Surrogate-model predictions

Q: What does estimated r2SCAN+rVV10 give for hexagonal K₃P(0001) with a cubic FeRh(111) overlayer (remark: this method failed a lab check: work of separation)?
A: The W_sep is 1 J m-2.

Task: estimate the estimated r2SCAN+rVV10 result for orthorhombic BaCl₂(100) with a B20 PdGa(100) overlayer (remark: this method failed a lab check: work of separation).
Answer: W_sep 0.5 J m-2

Task: estimate the estimated r2SCAN+rVV10 result for P63/mmc Co(0001) on R-3m PdCoO2(01-15).
Answer: W_sep 2.4 J m-2

Q: What does estimated r2SCAN+rVV10 give for Au(111) in contact with ZrSi(111) (remark: this method has passed no lab check, and failed one on pairs that react)?
A: The W_sep is 2.8 J m-2.

Q: What does estimated r2SCAN+rVV10 give for orthorhombic Hf₃AlN(001) with a hexagonal Mg(101̄0) overlayer?
A: The W_sep is 2.2 J m-2.

Q: What does estimated r2SCAN+rVV10 give for trigonal Ge₂As₂Te₅(0001) with a hexagonal Ta₃AlC₂(0001) overlayer (remark: this method failed a lab check: work of separation)?
A: The W_sep is 2 J m-2.

Q: What does estimated r2SCAN+rVV10 give for Al(001) on Pd2Si(0001) (Fe2P structure) (remark: this method has passed no lab check, and failed one on pairs that react)?
A: The W_sep is 3.1 J m-2.

Q: What does estimated r2SCAN+rVV10 give for ZrSi2-type HfGe₂(010) with a hexagonal NbB₂(0001) overlayer?
A: The W_sep is 4.5 J m-2.

Q: What does estimated r2SCAN+rVV10 give for tetragonal Mn₂Au(103) with a bcc Ta(110) overlayer?
A: The W_sep is 3.9 J m-2.

Q: What does estimated r2SCAN+rVV10 give for Pm-3m TiRu(100) on I4/mmm Sr2ZnN2(001) (remark: this method failed a lab check: work of separation)?
A: The W_sep is 2 J m-2.

Task: estimate the estimated r2SCAN+rVV10 result for rhombohedral CuAlO₂(112̄0) with a hexagonal WSe₂(0001) overlayer.
Answer: W_sep 0.4 J m-2

Q: What does estimated r2SCAN+rVV10 give for F-43m BeTe(110) on Fm-3m Rb2O(110)?
A: The W_sep is 0.5 J m-2.

Task: estimate the estimated r2SCAN+rVV10 result for orthorhombic Au₂O₃(110) with a trigonal Ag₂BaS₂(0001) overlayer.
Answer: W_sep 1.3 J m-2

Task: estimate the estimated r2SCAN+rVV10 result for trigonal ZrTe₂(0001) with a hexagonal PtSn(101̄1) overlayer.
Answer: W_sep 1 J m-2

Q: What does estimated r2SCAN+rVV10 give for Pt(001) on LaB6(111) (calcium hexaboride structure) (remark: this method has passed no lab check, and failed one on pairs that react)?
A: The W_sep is 3.2 J m-2.

Task: estimate the estimated r2SCAN+rVV10 result for Al(001) in contact with Bi₂O₃(1̄01) (remark: this method failed a lab check: a work of adhesion's change between two substrates).
Answer: W_sep 1.1 J m-2

Q: What does estimated r2SCAN+rVV10 give for P63/mmc Ti2AlN(0001) on C2/m MnPS3(001) (remark: this method failed a lab check: work of separation)?
A: The W_sep is 3.4 J m-2.

Task: estimate the estimated r2SCAN+rVV10 result for tetragonal V₅Si₃(101) with a trigonal Ta₂C(0001) overlayer.
Answer: W_sep 4.9 J m-2

Task: estimate the estimated r2SCAN+rVV10 result for P-3m1 ZrTe2(0001) on C2/m Y2Si2O7(110) (remark: this method failed a lab check: work of separation).
Answer: W_sep 0.4 J m-2

Task: estimate the estimated r2SCAN+rVV10 result for rhombohedral MoB₂(101̄4) with a cubic MgPd(110) overlayer.
Answer: W_sep 2.6 J m-2

Q: What does estimated r2SCAN+rVV10 give for I41/amd Sn(110) on P63/mmc Sc2O2S(0001) (remark: this method failed a lab check: work of separation)?
A: The W_sep is 0.3 J m-2.

Q: What does estimated r2SCAN+rVV10 give for tetragonal AgGaSe₂(110) with a hexagonal Zn(0001) overlayer (remark: this method failed a lab check: work of separation)?
A: The W_sep is 0.6 J m-2.

Q: What does estimated r2SCAN+rVV10 give for orthorhombic SrZrO₃(010) with a hexagonal Cd(101̄0) overlayer (remark: this method failed a lab check: work of separation)?
A: The W_sep is 0.8 J m-2.

Task: estimate the estimated r2SCAN+rVV10 result for orthorhombic LaRh(010) with an orthorhombic YSi(111) overlayer.
Answer: W_sep 1.7 J m-2